| formula | space group | system | method | remark | result |
|---|---|---|---|---|---|
| YScMn7Fe7 (0001) | R3m | - | ML-RPBE | - | RPBE-calculated adsorption energy E_ads for OH -1.42 eV |
| Mo(110)/Pb-ended PbTiO3(100) | - | - | ML-r²SCAN+rVV10 with HSE06 band edges | - | n-type Schottky barrier height 0.69 eV |
| double perovskite Ca3TeO6 | - | Cl_O | ML-DFT-HSE06 | further charges may be stable | charge-state transition level (0/+) referenced to the VBM 4.03 eV |
| Cs2SiOsRuCl4O8 | I4/mmm | (001) surface, from the bulk band edges | ML-DFT-HSE06 | - | ionisation energy 5.84 eV |
| SrCa3CdO5 | Cm | - | ML-vdW-DF3-opt2 | - | formation enthalpy -2.70 eV/atom |
| WO3–Y2O3 glass (87.6 mol% WO3, 12.4 mol% Y2O3) | - | - | ML-r²SCAN+rVV10 | a learned potential made the glass | E-modulus 41.4 GPa |
| P4/mmm FePt(100) deposited on Pna21 ZnCl2(110), coincidence cell 3 | - | - | ML-r²SCAN+rVV10 with HSE06 band edges | this method failed a lab check | n-type Schottky barrier height 1.95 eV |
| La2ZnRuO6 | R-3 | - | ML-r²SCAN and HSE06 | - | low-frequency dielectric constant 29.4 |